- BaFe2Se3 (Pmc21), P on Se's site: ML-DFT-HSE06 (remark: further charges may be stable) (+/0) defect level above the top of the valence band 0.35 eV
- silver molybdate (Fddd, #70), Mo-site Ta (Ta_Mo): ML-DFT-HSE06 (remark: further charges may be stable) (0/−) defect level above the top of the valence band 0.56 eV
- R-3 CrCl3(0001) on Fd-3m Si(110): ML-r2SCAN+rVV10 with HSE06 band edges valence band offset (CrCl3 relative to Si) -2.72 eV
- (0001)-oriented Mg2SCl2 surface (P-3m1, #164): ML-r2SCAN+rVV10 IP 7.35 eV